Machine-learning estimates, not calculations

| Compound | Method | Remark | Result |
|---|---|---|---|
| I-4 ZnIn2Te4(100) on Cmce Ba2PdF6(100) | ML-predicted r2SCAN+rVV10 | - | work of interfacial separation 0.34 J/m² |
| CsCl(110) (Pm-3m)/GdScO3(001) (Pnma) interface | ML-predicted r2SCAN+rVV10 | - | work of interfacial separation 0.72 J/m² |
| PtAl(110) (P213)/LaCu2(10-11) (P6/mmm) interface | ML-predicted r2SCAN+rVV10 | - | work of interfacial separation 2.93 J/m² |
| TaO2(100) (P42/mnm)/AgGaS2(103) (I-42d) interface | ML-predicted r2SCAN+rVV10 | this method failed a lab check: work of separation | work of interfacial separation 0.97 J/m² |
| MnAs(10-10) (P63/mmc)/Pd4S(110) (P-421c) interface | ML-predicted r2SCAN+rVV10 | - | work of interfacial separation 2.54 J/m² |
| AuZn(100) (Pm-3m)/TeO3(01-12) (R-3c) interface | ML-predicted r2SCAN+rVV10 | this method failed a lab check: work of separation | work of interfacial separation 3.83 J/m² |
| Cmcm TaB(001) on Pnnm PtGe2(010) | ML-predicted r2SCAN+rVV10 | - | work of interfacial separation 3.15 J/m² |
| Immm Nb3B4(001) on Pnma YCuS2(100) | ML-predicted r2SCAN+rVV10 | this method failed a lab check: work of separation | work of interfacial separation 1.65 J/m² |
| Pt(001) on ScN(001) (rock salt structure) | ML-predicted r2SCAN+rVV10 | this method failed its lab check | work of separation (WoS) 2.2 J/m² |
| BeTe(100) (F-43m)/Si3Ge(110) (P-4m2) [diamond structure (100)] interface | ML-predicted r2SCAN+rVV10 | - | work of interfacial separation 2.49 J/m² |
| BiO2(100) (C2/c)/K2Te(110) (Fm-3m) interface | ML-predicted r2SCAN+rVV10 | - | work of interfacial separation 0.85 J/m² |
| Cr(110) on C-terminated Ti3AlC(001) | ML-predicted r2SCAN+rVV10 | this method has passed no lab check, and failed one on pairs that react | work of separation (WoS) 3.64 J/m² |
| PdCoO2(01-15) (R-3m)/GeAsSe(001) (Pnna) interface | ML-predicted r2SCAN+rVV10 | this method failed a lab check: work of separation | work of interfacial separation 1.33 J/m² |
| Im-3m Mo(100) on Pm-3m PrHg(100) | ML-predicted r2SCAN+rVV10 | - | work of interfacial separation 3.23 J/m² |
| R-3c Ga2O3(01-12) on Fm-3m BaF2(110) | ML-predicted r2SCAN+rVV10 | - | work of interfacial separation 0.89 J/m² |
| TiAl(101) on CaSnO3(001) | ML-predicted r2SCAN+rVV10 | this method failed a lab check: a work of adhesion's change between two substrates | work of separation (WoS) 3.47 J/m² |
| AcH2(111) (Fm-3m)/Rb2PbCl6(110) (Fm-3m) interface | ML-predicted r2SCAN+rVV10 | this method failed a lab check: work of separation | work of interfacial separation 2.7 J/m² |
| P4/mmm CoPt(100) on Im-3m W(110) | ML-predicted r2SCAN+rVV10 | - | work of interfacial separation 5.62 J/m² |
| Fm-3m ZrN(100) on Cmcm CrB(010) | ML-predicted r2SCAN+rVV10 | - | work of interfacial separation 2.93 J/m² |
| P63/mmc TiSe(10-10) on P21/m TaS3(10-2) | ML-predicted r2SCAN+rVV10 | - | work of interfacial separation 0.9 J/m² |
| LaGa2(0001) (P6/mmm)/AcH2(111) (Fm-3m) interface | ML-predicted r2SCAN+rVV10 | - | work of interfacial separation 2.15 J/m² |
| Sr2Nb5O9(001) (P4/mmm)/LaGa2(10-12) (P6/mmm) interface | ML-predicted r2SCAN+rVV10 | - | work of interfacial separation 2.08 J/m² |
| CuAu(001) (P4/mmm)/BiTaO4(010) (Pnna) interface | ML-predicted r2SCAN+rVV10 | this method failed a lab check: work of separation | work of interfacial separation 1.16 J/m² |
| Fm-3m Rh(111) on R-3m RbHoS2(0001) | ML-predicted r2SCAN+rVV10 | this method failed a lab check: work of separation | work of interfacial separation 0.41 J/m² |